{"formula": "SrAu2GeSe4", "sg": "I222", "case": "(010) face", "xc": "ML-DFT-r2SCAN", "specific surface energy [J/m^2]": 0.2}
{"formula": "SbO2", "sg": "P21/c", "xc": "ML-DFT-r2SCAN", "static ε_r": 17}
{"formula": "AgCaTaO4", "sg": "Imma", "xc": "ML-G0W0 with spin-orbit coupling", "estimated bandgap [eV]": 4.1}
{"formula": "CaTh2H6", "sg": "Immm", "case": "(101) face", "xc": "ML-DFT-r2SCAN", "work function Φ [eV]": 2.6}
{"formula": "Al2Ga4Si2GeTe3", "sg": "P-3m1", "case": "temperature: 300", "xc": "ML-DFT-r2SCAN", "average LTC at 300 K excluding isotope scattering, from r2SCAN Boltzmann transport calculations [W m⁻¹ K⁻¹]": 18}
{"formula": "bilayer WSe2", "xc": "ML-r2SCAN+rVV10", "remark": "this method failed a lab check", "separation work [J/m^2]": 0.35}
{"formula": "CaCdO2", "sg": "R-3m", "xc": "ML-DFT-r2SCAN", "remark": "without LO-TO splitting", "highest Γ-point phonon frequency [cm⁻¹]": 475}
{"formula": "Sb (0001) on a Ti-ended orthorhombic perovskite-structured CaTiO3 (010) substrate", "xc": "ML-r2SCAN+rVV10", "remark": "this method failed a lab check", "work of interfacial separation per unit area [J/m^2]": 0.4}